Machine-learning estimates, not calculations

| crystal | symmetry | case | method | remark | E(-1/-2) − E_VBM [eV] |
|---|---|---|---|---|---|
| monoclinic HfO2 | P21/c | rhenium replacing a hafnium atom next to silicon replacing an oxygen atom | ML-estimated HSE06 | shallow levels aren't counted | 4.46 |